Estimates for ideal, clean interfaces

Formula & Functional & Remark & Ideal work of separation (W_sep) [J/m²] \\
\hline
P4/mmm MnPt(101) on P42/mnm TaO2(110) & estimated r2SCAN+rVV10 & - & 1.64 \\
orthorhombic TiGe2(010) deposited on cubic PbS(100) & estimated r2SCAN+rVV10 & this method failed a lab check: work of separation & 0.71 \\